Machine-learning estimates, not calculations

ML-HSE06 gives substitutional Al on the Hf sublattice paired with interstitial Ni in monoclinic HfO2 an energy lowering upon pairing, Al_Hf(-1) + Ni_i(+3) → Al_Hf–Ni_i(+2) of 1.98 eV.

surrogate HSE06 predicts that the Cl_Si-Se_Si complex in diamond cubic Si in Fd-3m (remark: shallow levels aren't counted) has a transition level for +1/0 relative to the VBM of 0.98 eV.

ML-predicted HSE06 gives the nearest-neighbour pair of one Cd atom in place of a host Al atom and the Cr_i defect in sapphire (Al2O3) a binding energy (positive if they attract) (Fermi level at the conduction band's bottom) of 0.12 eV.

ML-estimated HSE06 gives a complex of Mg at a C site and Sn at a C site in 4H-SiC (remark: shallow levels aren't counted) a -1/-2 level, VBM-referenced of 2.42 eV.